ML-r2SCAN+rVV10 gives amorphous Al45Si42Zr13 oxide (remark: a learned potential made the glass) a Young's modulus of 99 GPa.
ML-r2SCAN+rVV10 predicts that melt-quenched amorphous Si0.68Al0.23Zn0.09O1.8 (remark: a learned potential made the glass) has a Young's modulus of 73 GPa.
ML-r2SCAN+rVV10 gives melt-quenched amorphous Ge0.42Te0.38In0.2 (remark: a learned potential made the glass) a Young's modulus of 38.4 GPa.
ML-r2SCAN+rVV10 gives melt-quenched amorphous Ge0.45Se0.36Ga0.19 (remark: a learned potential made the glass) a Young's modulus of 55 GPa.
ML-r2SCAN+rVV10 predicts that melt-quenched amorphous Mg0.7Zn0.24Sr0.06Ox (remark: a learned potential made the glass) has a Young's modulus of 107 GPa.
ML-DFT (r2SCAN) gives a-Ti0.6B0.29Ta0.11 (remark: a learned potential made the glass; the modulus is about 15% above a fully relaxed glass's) a Young's modulus of 158 GPa.
ML-r2SCAN+rVV10 gives melt-quenched amorphous Te0.46S0.36Ge0.18 (remark: a learned potential made the glass) a Young's modulus of 17.8 GPa.
ML-r2SCAN+rVV10 predicts that melt-quenched amorphous Ge0.67Te0.16S0.1Sn0.07 (remark: a learned potential made the glass) has a Young's modulus of 54 GPa.
ML-r2SCAN+rVV10 gives melt-quenched amorphous Te0.48Ge0.23Sb0.17Se0.12 (remark: a learned potential made the glass) a Young's modulus of 21.6 GPa.
ML-r2SCAN+rVV10 predicts that amorphous Zr38Zn33Si29 oxide (remark: a learned potential made the glass) has a Young's modulus of 101 GPa.
ML-r2SCAN+rVV10 predicts that a-C36H7Si57 (mass density 2.723 g cm⁻³) (remark: a learned potential made the glass) has a Young's modulus of 221 GPa.
ML-r2SCAN+rVV10 gives melt-quenched amorphous Te0.64Sb0.22As0.14 (remark: a learned potential made the glass) a Young's modulus of 20.6 GPa.